Ga1 Mg24 Pd17 Te7 (P2/c, monoclinic), (11-1) surface plane by ML-r²SCAN → work function 3.88 eV
Ba3Nb2Zn2PtRh4 (Cmmm), (151) surface by ML-r²SCAN → work function 2.77 eV
full-Heusler Ru2HfAl, (110) surface plane by ML-r²SCAN → work function 4.46 eV
Br2 Ga2 Zn1 (P-3m1, trigonal), (0001) surface plane by ML-r²SCAN → work function 4.49 eV